ML-r²SCAN gives PbPd3O8(-112) surface (P-1) a surface energy of 0.98 J m⁻².
ML-r²SCAN gives the (210) surface of HfPtSb (Pnma) a surface energy of 0.75 J m⁻².
ML-r²SCAN predicts that the (201) surface of TiNb2Si2 (P4/mbm) has a surface energy of 2.34 J m⁻².
ML-r²SCAN gives the (60-1) surface of Sr2CaMoO6 (C2/m) a surface energy of 1.03 J m⁻².
ML-r²SCAN gives Tb2FeIr3(02-21) surface (R-3m) a surface energy of 2.00 J m⁻².
ML-r²SCAN gives the (100) surface of La2ZnTiO6 (P21/c) a surface energy of 1.16 J m⁻².
ML-r²SCAN gives Y2Zr4Sc2Al7Cu6Ir2(112) surface (P-4m2) a surface energy of 1.78 J m⁻².
ML-r²SCAN gives the (001) surface of Sr3TeO5 (Imma) a surface energy of 0.52 J m⁻².
ML-r²SCAN predicts that Zn2CdAs2(100) surface (Ibca) has a surface energy of 0.49 J m⁻².
ML-r²SCAN+rVV10 gives Li3IrRh4Ca4In4(210) surface (Fm-3m) a surface energy of 1.18 J m⁻².
ML-r²SCAN predicts that the (001) surface of KHf2N3 (Cmcm) has a surface energy of 1.12 J m⁻².
ML-r²SCAN+rVV10 gives Li2AgSb(111) surface (Cmcm) a surface energy of 0.60 J m⁻².
ML-r²SCAN predicts that the (10-2) surface of Ba2Lu2O5 (P21/c) has a surface energy of 0.85 J m⁻².
ML-r²SCAN+U+rVV10 gives Er2Co(SO4)2(TeO3)2(01-2) surface (P-1) a surface energy of 0.65 J m⁻².
ML-r²SCAN+rVV10 predicts that the (101) surface of Ca4MgSc3BiTe11 (P1) has a surface energy of 0.54 J m⁻².
ML-r²SCAN+rVV10 gives Tl2V2Sn4GeO11(11-20) surface (P3m1) a surface energy of 0.59 J m⁻².
ML-r²SCAN gives Rb2SrCd2HgF10(111) surface (C2/m) a surface energy of 0.36 J m⁻².
ML-r²SCAN predicts that Mn4V3Ir3Pd2(01-15) surface (R-3m) has a surface energy of 2.19 J m⁻².
ML-GGA-PBEsol predicts that Ti3FeN(110) surface (Pm-3m) has a surface energy of 2.43 J m⁻².
ML-r²SCAN+rVV10 predicts that SiClF3(021) surface (Cmc2_1) has a surface energy of 0.09 J m⁻².
ML-r²SCAN gives Co14Pt(301) surface (P4_2/mnm) a surface energy of 2.30 J m⁻².
ML-r²SCAN predicts that La2NiCuC(201) surface (P4/mmm) has a surface energy of 1.05 J m⁻².
ML-r²SCAN predicts that the (01-12) surface of Mg4Zn7HgP8 (R32) has a surface energy of 0.61 J m⁻².
ML-r²SCAN+rVV10 gives Fe5As2(11-1) surface (C2/m) a surface energy of 1.30 J m⁻².